# Surrogate-model predictions for known or invented materials

[ML-r²SCAN+rVV10] monolayer SnSe₂/Os(101̄0): energy per unit area to separate the interface into unrelaxed slabs = 5.81 J m-2
[ML-r²SCAN+rVV10] monolayer arsenene/Mo(100): energy per unit area to separate the interface into unrelaxed slabs = 4.85 J m-2
[ML-r²SCAN+rVV10] monolayer GeSe/CoSi₂(110): energy per unit area to separate the interface into unrelaxed slabs = 1.85 J m-2
[ML-r²SCAN+rVV10] monolayer WSSe (S side down) on HfTe2: energy per unit area to separate the interface into unrelaxed slabs = 0.26 J m-2